# A fitted model's guesses for real and hypothetical materials (not first-principles results)

tetragonal AlIrLa2Rh (space group P4/nmm); ML-r2SCAN; bulk resistivity × electron mean free path 27.2 ×10⁻¹⁶ Ω m²
CaScPt2Ga2 (space group P-3m1); ML-r2SCAN (remark: probably metallic, and in good metals electrons carry most of the heat); minimal lattice thermal conductivity (k_min) 0.618 W/m-K
monoclinic BiNa6S10Y3 (space group C2/m); ML-r2SCAN; Debye temperature ΘD based on the mean phonon frequency ⟨ω⟩ 338 K
triclinic Li2O6VW (space group P1); ML-r²SCAN+U; largest atomic magnetic moment 0.77 Bohr magnetons